Machine-learning estimates, not calculations

Pm-3m Ti3AlC(111) on top of P-6m2 TaN(10-11) by ML-r2SCAN+rVV10 -> work of separation 4.26 J/m²
I41/amd ThCl4(100) on P-3m1 MgI2(0001) by ML-r2SCAN+rVV10 -> work of separation 0.17 J/m²
Fm-3m Co(111) on top of Pm-3m NbO(100) by ML-r2SCAN+rVV10 -> work of separation 4.44 J/m²
Pnnm Ti2Se(110) on top of P2_1/m V2O5(001) by ML-r2SCAN+rVV10 (remark: this method failed a lab check: work of separation) -> work of separation 4.13 J/m²
Fm-3m Cu(100) on I4/m Hf5Te4(110) by ML-r2SCAN+rVV10 -> work of separation 1.8 J/m²
I-42m Ag2ZnSnS4(103) on R-3 MgTiO3(01-12) by ML-r2SCAN+rVV10 -> work of separation 0.83 J/m²
Cmc2_1 Cs2Se3(110) on top of P6_3mc CdS(10-10) by ML-r2SCAN+rVV10 -> work of separation 0.47 J/m²
C2/c Pd5B2(100) on top of Cmc2_1 Si2N2O(100) by ML-r2SCAN+rVV10 (remark: this method failed a lab check: work of separation) -> work of separation 2.98 J/m²
Pm-3m ScAl3(100) on top of P6_3/mmc Tc(0001) by ML-r2SCAN+rVV10 -> work of separation 4.08 J/m²
W(110) on C49-structured TiSi2(001) by ML-r2SCAN+rVV10 (remark: this method has passed no lab check, and failed one on pairs that react) -> work of separation 4.26 J/m²
P6/mmm YbSi2(11-21) on top of F-43m GaP(110) by ML-r2SCAN+rVV10 (remark: this method failed a lab check: work of separation) -> work of separation 1.21 J/m²
I4/mmm NbPd3(101) on top of P6_3/mmc MoS2(0001) by ML-r2SCAN+rVV10 (remark: this method failed a lab check: work of separation) -> work of separation 1.78 J/m²